ML-r2SCAN with HSE06 band edges gives the CdS(000-1)/HfB2 interface (remark: this method failed a lab check) an electron barrier of 0.3 eV.
ML-r2SCAN with HSE06 band edges predicts that the Ga2AsP(001)/TaGe2 interface (remark: this method failed a lab check) has an electron barrier of 1.1 eV.
ML-r2SCAN with HSE06 band edges predicts that the β-Ga2O3(-201)/HfIr3 interface (remark: this method failed a lab check) has an electron barrier of 0.1 eV.
ML-r2SCAN with HSE06 band edges predicts that the 6H-SiC(0001)/PtGe interface (remark: this method failed a lab check) has an electron barrier of 1.5 eV.
ML-r2SCAN with HSE06 band edges gives the AlGaN2(000-1)/Au2Bi interface (remark: this method failed a lab check) an electron barrier of 2.7 eV.
ML-r2SCAN with HSE06 band edges gives the InGaP2(001)/VIr interface (remark: this method failed a lab check) an electron barrier of 0.7 eV.
ML-r2SCAN with HSE06 band edges predicts that the AlN(0001)/ScNiSi interface (remark: this method failed a lab check) has an electron barrier of 2.9 eV.
ML-r2SCAN with HSE06 band edges gives the ZnO(0001)/ScPd interface (remark: this method failed a lab check) an electron barrier of -0.6 eV.
ML-r2SCAN with HSE06 band edges gives the O-terminated diamond(001)/TiGa3 interface (remark: this method failed a lab check) an electron barrier of 3.0 eV.
ML-r2SCAN with HSE06 band edges predicts that the GaAs(001)/PtTe2 interface (remark: this method failed a lab check) has an electron barrier of 0.9 eV.
ML-r2SCAN with HSE06 band edges gives the Si(001)/NbCr2 interface (remark: this method failed a lab check) an electron barrier of 0.4 eV.
ML-r2SCAN with HSE06 band edges predicts that the Ge(111)/V3Sn interface (remark: this method failed a lab check) has an electron barrier of 0.6 eV.
ML-r2SCAN with HSE06 band edges predicts that V3Pd on 3C-SiC(001) (remark: this method failed a lab check) has an electron barrier of 0.3 eV.
ML-r2SCAN with HSE06 band edges gives the ZnTe(001)/ScAg4 interface (remark: this method failed a lab check) an electron barrier of 0.9 eV.
ML-r2SCAN with HSE06 band edges gives the Si(001)/PtSn interface (remark: this method failed a lab check) an electron barrier of 0.7 eV.
ML-r2SCAN with HSE06 band edges gives CaSi on AlGaN2(0001) (remark: this method failed a lab check) an electron barrier of 0.7 eV.
ML-r2SCAN with HSE06 band edges predicts that the AlGaN2(000-1)/MgY interface (remark: this method failed a lab check) has an electron barrier of 1.6 eV.
ML-r2SCAN with HSE06 band edges gives AuSb2 on Si(111), with segregated Al (remark: this method failed a lab check) an electron barrier of 0.7 eV.
ML-r2SCAN with HSE06 band edges predicts that the ZnO(10-10)/Ti2Cu3 interface (remark: this method failed a lab check) has an electron barrier of -0.3 eV.
ML-r2SCAN with HSE06 band edges predicts that the InP(001)/Ni2B interface (remark: this method failed a lab check) has an electron barrier of 0.4 eV.
ML-r2SCAN with HSE06 band edges gives Ta5Sb4 on SiGe(001) (remark: this method failed a lab check) an electron barrier of 0.7 eV.
ML-r2SCAN with HSE06 band edges predicts that ZrIr3 on diamond(111) (remark: this method failed a lab check) has an electron barrier of 4.2 eV.
ML-r2SCAN with HSE06 band edges predicts that the 3C-SiC(110)/LaSi interface (remark: this method failed a lab check) has an electron barrier of 0.6 eV.
ML-r2SCAN with HSE06 band edges gives the ZnO(0001)/AuZn interface (remark: this method failed a lab check) an electron barrier of -0.1 eV.
ML-r2SCAN with HSE06 band edges predicts that the O-terminated diamond(001)/IrO2 interface (remark: this method failed a lab check) has an electron barrier of 3.1 eV.
ML-r2SCAN with HSE06 band edges predicts that TaPd3 on GaSb(110) (remark: this method failed a lab check) has an electron barrier of 0.4 eV.
ML-r2SCAN with HSE06 band edges gives the BAs(001)/Nb3Ga interface (remark: this method failed a lab check) an electron barrier of 1.2 eV.
ML-r2SCAN with HSE06 band edges predicts that the Si(110)/Ni2Ga3 interface, with Bi segregation (remark: this method failed a lab check) has an electron barrier of 0.4 eV.
ML-r2SCAN with HSE06 band edges predicts that TaV2 on Ge(001) (remark: this method failed a lab check) has an electron barrier of 0.6 eV.
ML-r2SCAN with HSE06 band edges gives the GaAs(001)/Cu3Se2 interface (remark: this method failed a lab check) an electron barrier of 0.9 eV.
ML-r2SCAN with HSE06 band edges predicts that the β-Ga2O3(001)/Ti3AlC2 interface (remark: this method failed a lab check) has an electron barrier of -0.1 eV.
ML-r2SCAN with HSE06 band edges predicts that the AlGaSb2(001)/PdGa5 interface (remark: this method failed a lab check) has an electron barrier of 0.5 eV.